Surrogate-model predictions

| formula | symmetry | system | method | remark | result |
|---|---|---|---|---|---|
| zinc blende SiC | - | pair made of a C-on-Si antisite defect and a Cl-on-C substitution (C_Si–Cl_C) | ML-predicted HSE06 | shallow levels aren't counted | (2+/+) double donor level above the valence band 1.52 eV |
| C-type Sc₂O₃ | - | pair made of H in an interstitial position and vanadium in an interstitial position | ML-predicted HSE06 | shallow levels aren't counted | (-/2-) double acceptor level above the valence band 5.55 eV |
| θ-Al₂O₃ | C2/m, No. 12 | pair made of a La-on-Al substitution and a Sn-on-Al substitution (La_Al–Sn_Al) | surrogate HSE06 | shallow levels aren't counted | (2+/+) double donor level above the valence band 0.22 eV |
| molybdenite (MoS₂) | P6₃/mmc, No. 194 | pair made of a Li-on-Mo substitution and Li in an interstitial position (Li_Mo–Liᵢ) | ML-HSE06 | shallow levels aren't counted | (-/2-) double acceptor level above the valence band 0.49 eV |
| hexagonal La2O3 | P-3m1 | N on O's site next to interstitial N | ML-HSE06 | shallow levels aren't counted | (0/2-) transition level above the valence band 3.12 eV |
| HfZrO4 | Pc | Cd on Zr's site next to Li on Zr's site, an ordered alloy | ML-HSE06 | shallow levels aren't counted | (+/0) donor level above the valence band 0.66 eV |
| monoclinic Ga₂O₃ | - | pair made of a Ba-on-Ga substitution and a Lu-on-Ga substitution (Ba_Ga–Lu_Ga) | surrogate HSE06 | shallow levels aren't counted | (+/0) donor level above the valence band 0.99 eV |
| monoclinic HfO2 | P21/c | interstitial Hf next to interstitial Li | surrogate HSE06 | shallow levels aren't counted | (+/0) donor level above the valence band 4.91 eV |
| AlN | - | pair made of a Sn-on-Al substitution and a Zr-on-Al substitution (Sn_Al–Zr_Al) | ML-HSE06 | shallow levels aren't counted | (-/2-) double acceptor level above the valence band 5.36 eV |
| zinc-blende ZnSe | F-43m | Ca on Zn's site next to interstitial Cl | estimated HSE06 | shallow levels aren't counted | (0/-) acceptor level above the valence band 0.77 eV |
| alpha-quartz SiO₂ | - | pair made of a Hf-on-Si substitution and a P-on-O substitution (Hf_Si–P_O) | surrogate HSE06 | shallow levels aren't counted | (2+/+) double donor level above the valence band 1.69 eV |
| GaN | - | pair made of a Ba-on-Ga substitution and a Ba-on-Ga substitution (Ba_Ga–Ba_Ga) | estimated HSE06 | shallow levels aren't counted | (0/-) acceptor level above the valence band 1.12 eV |
| beta-Si₃N₄ | P6₃/m, No. 176 | pair made of a Be-on-Si substitution and a Zr-on-Si substitution (Be_Si–Zr_Si) | ML-predicted HSE06 | shallow levels aren't counted | (-/2-) double acceptor level above the valence band 1.53 eV |
| Si | - | pair made of a substitutional Se dopant and Mn in an interstitial position (Se_Si–Mnᵢ) | surrogate HSE06 | shallow levels aren't counted | (+/0) donor level above the valence band 1.05 eV |
| 2H-WSe₂ | P6₃/mmc, No. 194 | pair made of an In-on-W substitution and a N-on-Se substitution (In_W–N_Se) | ML-HSE06 | shallow levels aren't counted | (0/-) acceptor level above the valence band 0.29 eV |
| bromellite (BeO) | - | pair made of a Sc-on-Be substitution and a Be vacancy (Sc_Be–V_Be) | surrogate HSE06 | shallow levels aren't counted | (0/-) acceptor level above the valence band 1.91 eV |
| diamond-cubic Ge | Fd-3m | Bi on Ge's site next to Cl on Ge's site | ML-estimated HSE06 | shallow levels aren't counted | (2+/+) double donor level above the valence band 0.34 eV |
| monoclinic ZrO2 | P21/c | Al on Zr's site next to In on Zr's site | ML-predicted HSE06 | shallow levels aren't counted | (+/0) donor level above the valence band 0.47 eV |
| rhombohedral perovskite LaAlO₃ | - | pair made of a Ni-on-Al substitution and a Si-on-La substitution (Ni_Al–Si_La) | surrogate HSE06 | shallow levels aren't counted | (0/2-) transition level above the valence band 4.71 eV |
| argutite (GeO₂) | - | pair made of a Na-on-Ge substitution and an O vacancy (Na_Ge–V_O) | ML-estimated HSE06 | shallow levels aren't counted | (2+/+) double donor level above the valence band 0.24 eV |
| InGaZnO₄ | P2/m, No. 10 | pair made of a La-on-Ga substitution and an In self-interstitial (La_Ga–Inᵢ), chemically ordered alloy | ML-estimated HSE06 | shallow levels aren't counted | (3+/+) transition level above the valence band 2.53 eV |
| InP | - | pair made of a N-on-P substitution and a Sn-on-In substitution (N_P–Sn_In) | estimated HSE06 | shallow levels aren't counted | (+/0) donor level above the valence band 1.26 eV |